Formula & Space group & System & Theory & Remark & Result \\
\hline
AgGaPtO4 & R3m & - & ML-r2SCAN+U & - & predicted bandgap energy 1.18 eV \\
Cu3Pt2Sr(110) surface & No. 9 & - & ML-DFT-r2SCAN & - & surface energy 1.26 J m⁻² \\
Cd2MgSe3 & No. 44 & cerium on the cadmium site, at the allowed chemical potentials that minimize its formation energy & ML-r2SCAN with HSE06 band edges & further charges may be stable & midgap formation energy 0.89 eV \\
amorphous Ag13Se65Te22 & - & - & ML-r2SCAN+rVV10 & a learned potential made the glass & modulus of elasticity in tension 21.3 GPa \\
Ga3N4Ti & No. 221 & - & ML-DFT-HSE06 & - & predicted bandgap energy 0.00 eV \\
Tm2Te5O13 & P-1 & neutral O vacancy, O-rich & ML-DFT-r2SCAN & - & formation energy 2.91 eV \\
Al16Ba6Ca5Cu9Fe2 & No. 115 & - & ML-DFT-r2SCAN & - & Drude plasma frequency 2.43 eV \\
CsLuMnSe3 & No. 161 & - & ML-r2SCAN+rVV10 & without LO-TO splitting & highest-frequency Γ mode without LO–TO splitting 240 cm-1 \\
CsLuMo2O8 & No. 164 & - & ML-DFT-r2SCAN & - & CBM effective mass 1.71 m_e \\
ClH17O10Si20Sn6 & No. 4 & - & ML-r2SCAN+rVV10 & - & CBM effective mass 1.35 m_e \\
AsCsPb & No. 160 & arsenic-on-cesium antisite defect & ML-r2SCAN+rVV10 with HSE06 band edges & further charges may be stable & acceptor ionization energy (0/−) 0.64 eV \\
AlInN2 & No. 26 & nitrogen-on-aluminum antisite defect & ML-DFT-HSE06 & further charges may be stable & (+/0) thermodynamic transition level above the valence band edge 1.59 eV \\
amorphous SiO2/HfO2 with a dipole layer of Sc oxide (10.9×10¹⁴ cations/cm²) & - & - & ML-DFT-r2SCAN & a learned potential made the glass; this method failed a lab check; the HfO2 is largely crystalline & ΔVt -0.118 V \\
Cr(110)/single-layer InSe & - & - & ML-r2SCAN+rVV10 with HSE06 band edges & this method failed a lab check & Schottky barrier to the conduction band 0.93 eV \\
C7H7ClO4 & P-1 & - & ML-r2SCAN+rVV10 & - & CBM effective mass 6.2 m_e \\
KPd3Cu2 & P6/mmm & (20-21) surface & ML-DFT-r2SCAN & - & surface energy 1.12 J m⁻² \\
Be8ReS16Zn7 & No. 1 & - & ML-DFT-HSE06 & - & predicted bandgap energy 1.52 eV \\
NiSi2(111)/single-layer MoTe2 & - & - & ML-r2SCAN+rVV10 & - & work of adhesion W_adh for rigid separation 0.44 J m⁻² \\
Ca2InLaN & No. 123 & vacancy-mediated nitrogen self-diffusion, path: the easiest & ML-r2SCAN on a learned potential's paths & - & activation barrier for hopping 2.01 eV \\
La0.5Y0.5LuO3/Sr0.5Pb0.5HfO3 heterojunction on a (001) KNbO3 substrate & - & - & an ML model of a dielectric-dependent hybrid + spin-orbit coupling & this method failed a lab check & barrier height for holes going from La0.5Y0.5LuO3 to Sr0.5Pb0.5HfO3 -0.17 eV \\
Re(0001) on B-ended Mo2B(001) (CuAl2 structure) & - & - & ML-r2SCAN+rVV10 & this method failed a lab check & ideal work of separation (W_sep) 5.27 J m⁻² \\
AlCMnV & No. 164 & V/Al site exchange, charge: 0 & ML-DFT-r2SCAN & - & formation energy of a close antisite pair 2.00 eV \\
Zr5Te4/ZnO(10-10) interface & - & - & ML-r2SCAN with HSE06 band edges & this method failed a lab check & Schottky barrier to the conduction band -0.29 eV \\
La2SbSn(101) surface & No. 63 & - & ML-r2SCAN+rVV10 & - & surface energy 0.78 J m⁻² \\